A fitted model's guesses for real and hypothetical materials (not calculations):

Calculations on hcp Os(0001)/zinc-blende AlSb(111)B, fit 2 with ML-r2SCAN+rVV10 with HSE06 band edges (remark: this method failed a lab check) yield an electron injection barrier of 1.1 eV.